Machine-learning estimates, not calculations

According to ML-predicted hybrid DFT (HSE06), the phosphorus-lanthanum pair (P_{O}–La_{Hf}) in monoclinic HfZrO4 (space group No. 7) (ordered alloy) (remark: shallow levels aren't counted) has a (6+/4+) CTL above the VBM of 1.57 eV.
At the surrogate hybrid DFT (HSE06) level, the manganese-sulfur pair (Mn_{i}–S_{Si}) in diamond cubic Si shows an E_bind (neutral defects, positive = bound) of 1.5 eV.